TaCuSe₃ (space group Pnma), point defect Cuᵢ
functional: ML-hybrid DFT (HSE06)
remark: further charges may be stable
donor level (+1/0) above E_v: 0.79 eV

amorphous Ge24Sb21Si10Se45
functional: an ML model of a learned potential
density ρ: 4.56 g/cm3

Ir₃Tc/a-ZrO₂ gate stack
functional: ML-DFT (r2SCAN)
remark: a learned potential made the glass; this method failed a lab check
eWF: 4.68 eV

Ru₃MnAl₄ (space group Pmmm)
functional: ML-DFT (r2SCAN)
formation enthalpy: -0.62 eV/atom

C₄H₆AgN₃O₃S (space group P1̄)
functional: ML-r²SCAN+rVV10
formation enthalpy: -0.26 eV/atom

a-LaTaHfON (18.5 at.% La, 14.1 at.% Ta, 7.6 at.% Hf, 22.7 at.% O and 37 at.% N)
functional: ML-r²SCAN+rVV10
remark: a learned potential made the glass
modulus of elasticity: 102 GPa

MoNi₃O₆ (space group Ia3̄)
functional: ML-hybrid DFT (HSE06)
predicted bandgap: 2.63 eV

Mg₆Ge₂Te₃S (space group C2/m)
functional: ML-hybrid DFT (HSE06)
predicted bandgap: 0.23 eV

As (space group I4₁/amd), dilute solid solution of copper
functional: ML-DFT (r2SCAN)
solution energy relative to the elemental solute: 0.27 eV

amorphous scandium aluminum oxide (Sc₀.₅₃Al₀.₄₇O₁.₅)
functional: ML-r²SCAN+rVV10
remark: a learned potential made the glass
modulus of elasticity: 141 GPa

LaZn5 on AlN(000-1)
functional: ML-r²SCAN with HSE06 band edges
remark: this method failed a lab check
n-type barrier height: 2.91 eV

Zr₂Pd/AlGaSb₂ (001) stack
functional: ML-r²SCAN with HSE06 band edges
remark: this method failed a lab check
n-type barrier height: 0.40 eV